These calculated values have been blurred a little, so none is exact.

System: a-Ti0.62(Si,Ge)0.38/Si0.5Ge0.5 (contact sample 1, dopant: C on Ge, plane 2, site 3, NN: 2 Ge, 2 Si); functional: approximate HSE06+SOC; change in electron Schottky barrier height: -0.1 eV.
In approximate r2SCAN (Ansatz, on VASP's structure, force limit: 0.015), the change in electron Schottky barrier height associated with S substituting for Si in the film (site 1, 2 Ti and 4 Si neighbors) of the amorphous Ti0.50Si0.50/Si contact (wide sample 4) is about -0.08 eV.
The approximate r2SCAN (Ansatz, unrelaxed, k points: 3) functional places the change in electron Schottky barrier height for wide sample 3 of the a-Ti0.50(Si,Ge)0.50/Si0.5Ge0.5 contact stack with B in place of Ge in the film (site 3, coordination shell of 4 Ti and 3 Si) at -0.17 eV.
For As substituting for Si in the amorphous Ti0.50(Si,Ge)0.50 film of a contact to Si0.5Ge0.5 (sample 2, site 3, 7 Ti and 2 Si neighbors), approximate r2SCAN (VASP, unrelaxed, k points: 4) gives the change in electron Schottky barrier height as -0.1 eV.
Entry for a-Ti0.50(Si,Ge)0.50/Si0.5Ge0.5 (contact sample 10, dopant: In on Ge, plane 4, site 3, NN: 2 Ge, 2 Si): approximate HSE06+SOC change in electron Schottky barrier height = about 0.6 eV.
According to approximate HSE06 (Ansatz, unrelaxed, k points: 2, spin orbit: False), the change in electron Schottky barrier height for a-Ti0.50Si0.50/Si (contact sample 14, dopant: Sn_Si, plane 4, site 1, NN: 4 Si) equals about -0.12 eV.
In the approximate r2SCAN (VASP, relaxed) description of a-Co0.50Si0.50/Si (contact sample 2, dopant: Se_Si, plane 2, site 1, NN: 4 Si), the change in electron Schottky barrier height is -0.52 eV.
Method: approximate r2SCAN (VASP, relaxed); property: change in electron Schottky barrier height; structure: selenium incorporated in the film on the silicon site surrounded by 5 titanium and 4 silicon atoms (site 10) in sample 24 of silicon contacted with amorphous Ti0.50Si0.50; value: about 0.06 eV.
Approximate r2SCAN (Ansatz, unrelaxed) | a-Ni0.50Si0.50/Si (contact sample 4, dopant: Ga_Si, plane 3, site 3, NN: 4 Si) | change in electron Schottky barrier height | 0.5 eV
For a-Ti0.50Si0.50/Si (contact sample 1, dopant: Ga_Si, plane 3, site 2, NN: 4 Si), the approximate r2SCAN (Ansatz, unrelaxed, k points: 2) change in electron Schottky barrier height is about 0.63 eV.
Property: change in electron Schottky barrier height; system: a-Co0.50Si0.50/Si (contact sample 4, dopant: Sb_Si, plane 2, site 1, NN: 4 Si); approximate r2SCAN (VASP, relaxed, force limit: 0.01) value: -0.27 eV.
Within the approximate r2SCAN (VASP, relaxed, k points: 4, spin orbit: False) approximation, the change in electron Schottky barrier height for a-Ti0.50Si0.50/Si (contact sample 3, dopant: In_Si, plane 4, site 4, NN: 4 Si) takes the value about 0.7 eV.
Next is a-Ti0.50Si0.50/Si (contact sample 14, dopant: As_Si, plane 2, site 1, NN: 4 Si), where approximate r2SCAN (VASP, relaxed) puts the change in electron Schottky barrier height at 0.00 eV.
Estimated change in electron Schottky barrier height for As substituting for Si in plane 4 (site 6, 4 Si neighbors) at the a-Ti0.50Si0.50/Si interface, wide sample 6 (approximate HSE06 (Ansatz, unrelaxed)): -0.51 eV.
For phosphorus incorporated in the film on the silicon site surrounded by 4 titanium and 1 silicon atoms (site 1) in sample 1 of silicon contacted with amorphous Ti0.50Si0.50, approximate r2SCAN (Ansatz, on VASP's structure) gives the change in electron Schottky barrier height as about 0.1 eV.
